Estimates from a network trained on simulations for possibly hypothetical materials

CaSrZn₃ (Cmcm, #63) by ML-r2SCAN+rVV10 -> G-modulus 13 GPa
Hg₃O₇Ti₂ (Cmc2₁, #36) by ML-r2SCAN+rVV10 -> G-modulus 47 GPa
Os₁₀Sb₃Se₁₇ (Pm, #6) by ML-r2SCAN+rVV10 -> G-modulus 77 GPa
As₂K₂MnS₅ (Cmce, #64) by ML-r2SCAN meta-GGA -> G-modulus 11 GPa